Properties predicted by machine learning for possibly hypothetical materials (not first-principles results):

ML-r2SCAN+rVV10 run on amorphous Zn48Sn45Al7 oxide (remark: a learned potential made the glass) finished: density ρ = 6.04 g/cm³